{"compound": "TiRb2Te3O12", "space_group": "R-3m", "method": "ML-r2SCAN", "electron effective mass along the c axis [mₑ]": 0.5}
{"compound": "VMg2La3S8", "space_group": "R-3m", "method": "ML-r2SCAN", "electron effective mass along the c axis [mₑ]": 4}
{"compound": "KBTe4", "space_group": "P4/nbm", "method": "ML-r²SCAN+rVV10", "electron effective mass along the c axis [mₑ]": 1.0}
{"compound": "RbSmS2", "space_group": "R-3m", "method": "ML-r²SCAN+rVV10", "electron effective mass along the c axis [mₑ]": 0.7}
{"compound": "IrYLaO6", "space_group": "P312", "method": "ML-r2SCAN", "electron effective mass along the c axis [mₑ]": 3}
{"compound": "HgSnCaSr2N4", "space_group": "P-1", "method": "ML-r2SCAN", "electron effective mass along the c axis [mₑ]": 0.3}
{"compound": "Ag3Na2KAs2", "space_group": "R-3m", "method": "ML-r2SCAN", "electron effective mass along the c axis [mₑ]": 0.6}
{"compound": "WOCl4", "space_group": "I4", "method": "ML-r²SCAN+rVV10", "electron effective mass along the c axis [mₑ]": 1.4}
{"compound": "RhAl3S6", "space_group": "R-3", "method": "ML-r2SCAN", "electron effective mass along the c axis [mₑ]": 1.0}
{"compound": "FrCsNaAlCl6", "space_group": "P1", "method": "ML-r²SCAN+rVV10", "electron effective mass along the c axis [mₑ]": 0.4}
{"compound": "Bi2Ba3AsP3", "space_group": "C2", "method": "ML-r²SCAN+rVV10", "electron effective mass along the c axis [mₑ]": 0.4}
{"compound": "Mo3Hf5O19", "space_group": "P-1", "method": "ML-r2SCAN", "electron effective mass along the c axis [mₑ]": 5}
{"compound": "PdBa2O4", "space_group": "Pbam", "method": "ML-r2SCAN", "electron effective mass along the c axis [mₑ]": 1.4}
{"compound": "FeMnCl2F2", "space_group": "I-4", "method": "ML-r²SCAN+rVV10", "electron effective mass along the c axis [mₑ]": 11}
{"compound": "VGd4O8", "space_group": "Cmmm", "method": "ML-r²SCAN+U", "electron effective mass along the c axis [mₑ]": 4}
{"compound": "PuLaCl6", "space_group": "P-6", "method": "ML-r²SCAN+U", "electron effective mass along the c axis [mₑ]": 11}
{"compound": "Ti(TeO4)2", "space_group": "R3", "method": "ML-r2SCAN", "electron effective mass along the c axis [mₑ]": 0.7}
{"compound": "Y2ZnO4", "space_group": "Pnma", "method": "ML-r2SCAN", "electron effective mass along the c axis [mₑ]": 0.5}
{"compound": "ZrCo2Se4", "space_group": "P4122", "method": "ML-r2SCAN", "electron effective mass along the c axis [mₑ]": 1.3}
{"compound": "Li2ReBr6", "space_group": "R-3", "method": "ML-r²SCAN+rVV10", "electron effective mass along the c axis [mₑ]": 5}
{"compound": "BeBa2Si2O7", "space_group": "P-421m", "method": "ML-r2SCAN", "electron effective mass along the c axis [mₑ]": 0.5}
{"compound": "C15H13N3O2", "space_group": "P-1", "method": "ML-r²SCAN+U+rVV10", "electron effective mass along the c axis [mₑ]": 5}
{"compound": "HfMn2Se4", "space_group": "P4122", "method": "ML-r2SCAN", "electron effective mass along the c axis [mₑ]": 0.7}
{"compound": "VFr2Te3O12", "space_group": "R-3m", "method": "ML-r2SCAN", "electron effective mass along the c axis [mₑ]": 1.1}